Surrogate-model predictions

* 4H-SiC, 1NN complex of a single C atom replacing Si with a single Co atom replacing Si: surrogate HSE06 (remark: shallow levels aren't counted) transition level for +1/0 relative to the VBM 0.59 eV
* monoclinic HfO2, complex of interstitial Mn and Nb at a site normally held by Hf at nearest-neighbour separation: ML-HSE06 (remark: shallow levels aren't counted) (+5/+4) level measured from the valence band maximum 1.17 eV
* θ-Al2O3, interstitial Co atom in the +2 charge state: ML-estimated r2SCAN migration barrier 0.46 eV
* wurtzite ZnO [P63mc], complex of silicon replacing a zinc atom and a cobalt interstitial: ML-predicted HSE06 binding energy (positive if they attract) (Fermi level at the valence band's top) -2.05 eV
* argutite (GeO2), nearest-neighbour configuration of As at a site normally held by O and Br on the O sublattice: ML-HSE06 (remark: shallow levels aren't counted) thermodynamic charge transition level (+6/+4) from the valence band 0.48 eV
* wurtzite GaN [P63mc], complex of the Mn-on-Ga substitution and a single Re atom replacing Ga at nearest-neighbour separation: ML-estimated HSE06 (remark: shallow levels aren't counted) energy of the +3/+2 transition above the valence band top 0.07 eV
* AlN, Sb_Al–V_Al pair carrying total charge -1, wurtzite: estimated r2SCAN diffusion barrier 2.96 eV
* zinc-blende GaAs [F-43m], nearest-neighbor pair of titanium in place of one gallium atom and boron substituting for gallium: ML-HSE06 neutral-state association energy 0.04 eV
* rock-salt MgO, Cu at an interstitial site adjacent to the C_O substitutional defect: ML-predicted HSE06 (remark: shallow levels aren't counted) +4/+3 charge-state transition energy above the VBM 1.28 eV
* La2O3 [P-3m1], S(i) in charge state 0, hexagonal: ML-estimated r2SCAN rate-limiting migration barrier 0.86 eV
* zinc-blende SiGe [F-43m], Li interstitial next to a single Li interstitial, an ordered alloy: ML-predicted HSE06 pair binding energy (Li_i(+1) + Li_i(+1) → Li_i–Li_i(+2)) -0.27 eV
* β-Si3N4, B-on-Si substitution and a single N interstitial on neighbouring sites: ML-predicted HSE06 neutral binding energy 2.88 eV
* monoclinic ZrO2, Cu on Zr's site next to Si on Zr's site: ML-estimated HSE06 charge-conserving binding energy for Cu_Zr(+1) + Si_Zr(+1) → Cu_Zr–Si_Zr(+2) 0.68 eV
* zinc-blende AlAs, Mn on Al's site next to interstitial Al: ML-HSE06 (remark: shallow levels aren't counted) transition level above valence band (+2/0) 1.33 eV
* 2H-MoS2, Mo vacancy beside Sn replacing a Mo atom: ML-estimated HSE06 (remark: shallow levels aren't counted) transition level above valence band (-2/-3) 1.16 eV
* 2H-WSe2, Cu_W-S_Se pair: surrogate HSE06 (remark: shallow levels aren't counted) CBM-referenced depth of ε(-1/-2) 0.55 eV
* HfSiO4, interstitial Se in charge state 0, zircon-type: ML-predicted r2SCAN migration barrier 0.42 eV
* Ge, Li_Ge bound to a nearest-neighbour Ge vacancy carrying total charge +1, diamond-cubic: ML-predicted r2SCAN activation energy for migration 1.1 eV
* C, +2 state of vacancy-assisted As on C sites (with V_C), diamond-cubic: estimated r2SCAN migration barrier 8.71 eV
* cubic BN, nearest-neighbour configuration of a single Sc atom replacing B and the B_i defect: ML-predicted HSE06 binding energy (positive if they attract) (Sc_B(0) + B_i(0) → Sc_B–B_i(0)) 1.19 eV
* InGaZnO4 [P2/m], Sc_Ga-W_In complex, an ordered alloy: ML-HSE06 (remark: shallow levels aren't counted) charge transition level (+2/+1) below the conduction band minimum 0.38 eV
* CaF2 [Fm-3m], single Cd atom replacing Ca paired with Si occupying one Ca site at nearest-neighbour distance: ML-estimated HSE06 binding energy with the Fermi level at the conduction band's bottom 0.14 eV
* GaSb [F-43m], interstitial F diffusion, zinc-blende, charge -1: surrogate r2SCAN migration barrier 0.91 eV
* beta-Ga2O3, nearest-neighbor pair of Mg at a Ga site and Cd replacing a Ga atom: ML-HSE06 Fermi-level-dependent binding energy at the host's own trapped hole's level 0.25 eV